According to ML-DFT (r2SCAN), a neutral V_{C} center in Sc15LiC8 in No. 156 (C-rich regime) has a defect formation energy of 1.6 eV.

At the ML-r2SCAN+rVV10 level, the (11-26) surface of Na6AgSc14As7S14 in R-3 shows a VBM depth below vacuum of 4.5 eV.

At the ML-r2SCAN+rVV10 level, HgCsSiO3 in No. 12 shows a predicted band gap Eg of 2.8 eV.

At the ML-r2SCAN+D4 level, HfPtTeSe6 in No. 156 (temperature: 300) shows a lattice contribution to the thermal conductivity at 300 K (directional average, single isotope per element, r2SCAN + BTE) of 5 W/m·K.

At the ML-DFT (r2SCAN) level, PbBa3 in No. 221 shows a predicted band gap Eg of 0.0 eV.

According to ML-r2SCAN+rVV10 with HSE06 band edges, monolayer BiOBr on As(0001) (remark: this method failed a lab check) has a φBn of -0.1 eV.

According to ML-r2SCAN with HSE06 band edges, Si(001) contacted by Mg2Au (remark: this method failed a lab check) has a φBn of 0.5 eV.

At the ML-DFT (r2SCAN) level, Ba2AgAu2 in C2/m shows a heat of formation of -0.6 eV per atom.